Learned estimates of DFT results for real and hypothetical materials.

compound  functional  n-type barrier height [eV]
Cu3Au(111)/ilmenite-type ZnTiO3(0001) stack  ML-r2SCAN+rVV10 with HSE06 band edges  2.17
Au(111)/monoclinic tungsten trioxide-type WO3(010) stack  ML-r2SCAN+rVV10 with HSE06 band edges  0.19
W(110)/rutile-type SnO2(101) stack  ML-r2SCAN+rVV10 with HSE06 band edges  -0.28
TiN(001)/Al2O3(0001) (corundum type) stack  ML-r2SCAN+rVV10 with HSE06 band edges  3.69
Nb(110) on LaGaO3(010) (orthorhombic perovskite structure)  ML-r2SCAN+rVV10 with HSE06 band edges  1.98
Mg(0001)/A-type sesquioxide-type La2O3(0001) stack  ML-r2SCAN+rVV10 with HSE06 band edges  1.24
Cu3Au(111) on ZrO2(100) (polar orthorhombic hafnia structure)  ML-r2SCAN+rVV10 with HSE06 band edges  1.45
Pb(001) on SrF2(111) (fluorite structure)  ML-r2SCAN+rVV10 with HSE06 band edges  3.50
Au(111)/X1 oxyorthosilicate-type La2SiO5(−101) stack  ML-r2SCAN+rVV10 with HSE06 band edges  3.69
Y(0001)/Al2O3(01−12) (corundum type) stack  ML-r2SCAN+rVV10 with HSE06 band edges  3.03
NiAl(110)/orthorhombic perovskite-type CaSnO3(001) stack  ML-r2SCAN+rVV10 with HSE06 band edges  0.45
CuPd(110) on Li2SiO3(100) (lithium metasilicate structure)  ML-r2SCAN+rVV10 with HSE06 band edges  3.69
K(110)/HfO2(111) (baddeleyite type) stack  ML-r2SCAN+rVV10 with HSE06 band edges  0.57
Ir(111) on Cu2O(111) (cuprite structure)  ML-r2SCAN+rVV10 with HSE06 band edges  1.15
Cu(001)/M′-fergusonite-type YTaO4(−111) stack  ML-r2SCAN+rVV10 with HSE06 band edges  1.63
TiN(001)/orthorhombic perovskite-type CaZrO3(001) stack  ML-r2SCAN+rVV10 with HSE06 band edges  1.17
AgMg(110)/Al2O3(100) (β-gallia type) stack  ML-r2SCAN+rVV10 with HSE06 band edges  1.91
La(001)/antifluorite-type Na2O(111) stack  ML-r2SCAN+rVV10 with HSE06 band edges  0.62
K(110)/fluorite-type PbF2(111) stack  ML-r2SCAN+rVV10 with HSE06 band edges  0.90
Au(111) on BaWO4(101) (scheelite structure)  ML-r2SCAN+rVV10 with HSE06 band edges  3.88
Pt(001)/M′-fergusonite-type YTaO4(010) stack  ML-r2SCAN+rVV10 with HSE06 band edges  1.87
Bi(0001)/berlinite-type GaPO4(01−12) stack  ML-r2SCAN+rVV10 with HSE06 band edges  2.19
Cu(111)/zircon-type HfSiO4(100) stack  ML-r2SCAN+rVV10 with HSE06 band edges  2.67
Rh(111)/scheelite-type HfGeO4(001) stack  ML-r2SCAN+rVV10 with HSE06 band edges  2.33
Os(0001)/Hf-terminated orthorhombic perovskite-type SrHfO3(010) stack  ML-r2SCAN+rVV10 with HSE06 band edges  2.73
Fe(110)/HfO2(100) (polar orthorhombic hafnia type) stack  ML-r2SCAN+rVV10 with HSE06 band edges  1.93
Sn(100)/monoclinic tungsten trioxide-type WO3(010) stack  ML-r2SCAN+rVV10 with HSE06 band edges  0.01
Hf(0001) on KTaO3(110) (cubic perovskite structure)  ML-r2SCAN+rVV10 with HSE06 band edges  -0.42
Cu(001) on ZnTiO3(0001) (ilmenite structure)  ML-r2SCAN+rVV10 with HSE06 band edges  1.83
Bi(0001)/X1 oxyorthosilicate-type La2SiO5(−101) stack  ML-r2SCAN+rVV10 with HSE06 band edges  3.26
Rh(111) on WO3(001) (monoclinic tungsten trioxide structure)  ML-r2SCAN+rVV10 with HSE06 band edges  0.29
V(110) on TiO2-ended SrTiO3(001) (cubic perovskite structure)  ML-r2SCAN+rVV10 with HSE06 band edges  -0.01